Estimated by a model fitted to DFT

Compound & Method & Remark & Work of separation [J/m²] \\
\hline
La (001) coating on O-terminated delafossite-type PdCoO$_2$ (0001) & ML-estimated r²SCAN+rVV10 & this method has passed no lab check, and failed one on pairs that react & 5.2 \\
film of cubic C (100) on orthorhombic ZrO$_2$ (100) & ML-estimated r²SCAN+rVV10 & - & 2.7 \\
film of orthorhombic Ir$_2$Si (010) on cubic Nb$_3$Ge (100) & ML-estimated r²SCAN+rVV10 & - & 4.5 \\
film of orthorhombic ScSi (010) on tetragonal YSi$_2$ (101) & ML-estimated r²SCAN+rVV10 & - & 1.7 \\
film of orthorhombic Cu$_3$Al (021) on orthorhombic Ir$_2$Si (001) & ML-estimated r²SCAN+rVV10 & - & 4.1 \\
film of cubic ZrRh$_3$ (110) on cubic HoMg (110) & ML-estimated r²SCAN+rVV10 & - & 4.3 \\
Nb(110) on B-ended W2B(001) (CuAl2 structure) & ML-estimated r²SCAN+rVV10 & this method has passed no lab check, and failed one on pairs that react & 5.2 \\
F-43m ScPdSb(110) on P-4m2 InGaSb2(100) [zincblende (110)] & ML-estimated r²SCAN+rVV10 & - & 1.9 \\
film of tetragonal Nb$_3$Si (100) on cubic MgSc$_2$S$_4$ (100) & ML-estimated r²SCAN+rVV10 & this method failed a lab check: work of separation & 2 \\
film of hexagonal Pt$_2$Si$_3$ (0001) on tetragonal CaGeN$_2$ (110) & ML-estimated r²SCAN+rVV10 & this method failed a lab check: work of separation & 2.4 \\
film of tetragonal FeNi (100) on hexagonal Tc (0001) & ML-estimated r²SCAN+rVV10 & - & 4.5 \\
CuPd (110) coating on zircon-type HfSiO$_4$ (100) & ML-estimated r²SCAN+rVV10 & this method failed a lab check: a work of adhesion's change between two substrates & 1 \\
film of cubic ErAs (100) on orthorhombic ZrGe$_2$ (001) & ML-estimated r²SCAN+rVV10 & - & 1.3 \\
film of rhombohedral Ga$_2$O$_3$ (0001) on orthorhombic BaH$_2$ (100) & ML-estimated r²SCAN+rVV10 & - & 1.7 \\
film of hexagonal PtSn (10-10) on trigonal HfS$_2$ (0001) & ML-estimated r²SCAN+rVV10 & this method failed a lab check: work of separation & 0.4 \\
film of tetragonal Sn (100) on cubic YN (100) & ML-estimated r²SCAN+rVV10 & this method failed a lab check: work of separation & 0.9 \\